Learned estimates of DFT results for real and hypothetical materials:

We ran ML-HSE06 on a learned potential's paths on Hg migration by the vacancy mechanism in CdHg4Se5 (space group I-4m2) (charge: 2, path: the easiest) and found that its migration barrier is 0.8 eV.